compound	theory	remark	total dielectric constant (electronic + ionic)
glassy Si₀.₅₆B₀.₄₄O₀.₆₂₈N₀.₇₆₈	ML-r2SCAN	a learned potential made the glass	5.42
amorphous Si67Zr24B9 oxynitride with 79% N	ML-r2SCAN	a learned potential made the glass	11.8
amorphous Ti68Al32 oxide	ML-r2SCAN	a learned potential made the glass	22.0
amorphous Zr79Te15Y6 oxynitride with 65% N	ML-r2SCAN	a learned potential made the glass	29.0
glassy Ge₃₇Si₂₀Te₃₄S₉ (at.%)	ML-r2SCAN	a learned potential made the glass	18.4
glassy Hf₇₃W₁₁H₁₆ (at.%, ρ = 2.310 g/cm³)	ML-r2SCAN	a learned potential made the glass	16.9
glassy (Bi₂O₃)₀.₃₀₈(ZrO₂)₀.₄₆₂(Al₂O₃)₀.₂₃₁	ML-r2SCAN	a learned potential made the glass	20.4
glassy Sn₂₄As₃₅Te₄₁ (at.%)	ML-r2SCAN	a learned potential made the glass	33.2